Predictions of a model fitted to DFT for real and hypothetical materials (not calculations)

Compound & Space group & Method & Result \\
\hline
hexagonal Ba$_3$MgTiWO$_9$ & P6$_3$mc & ML-r²SCAN & max. thickness-shear k² 0.4 % \\
tetragonal Zr$_2$TiGe$_3$SbAs$_2$ & P4/m & ML-r2SCAN+rVV10 & predicted energy gap including spin-orbit interaction 0.00 eV \\